Estimates from a network trained on simulations for materials that may not exist (not first-principles results)

Crystal & Theory & Remark & W_sep [J m⁻²] \\
\hline
P42/mnm RuO2(100) on I4/mcm Cr5B3(001) & ML-r2SCAN+rVV10 & this method failed a lab check & 5.65 \\
bcc Li(100) on a tetragonal PdHg(101) substrate, coincidence cell 3 & ML-r2SCAN+rVV10 & this method failed a lab check & 1.90 \\
trigonal Si3N4(10-10) on an orthorhombic V2MoO8(100) substrate & ML-r2SCAN+rVV10 & this method failed a lab check & 2.33 \\
cubic HfC(100) on a rhombohedral InF3(01-12) substrate, coincidence cell 3 & ML-r2SCAN+rVV10 & this method failed a lab check & 1.06 \\
cubic SrS(100) on a cubic NdSe(100) substrate & ML-r2SCAN+rVV10 & this method failed a lab check & 0.74 \\
I41/amd HfSiO4(100) on I-42d ZnSnSb2(110) & ML-r2SCAN+rVV10 & this method failed a lab check & 0.67 \\
β-Mo2N(001) on an orthorhombic ScAlN2(100) [wurtzite (11-20)] substrate & ML-r2SCAN+rVV10 & this method failed a lab check & 2.45 \\
cubic ZnS(110) on a hexagonal V2AlC(0001) substrate & ML-r2SCAN+rVV10 & this method failed a lab check & 2.81 \\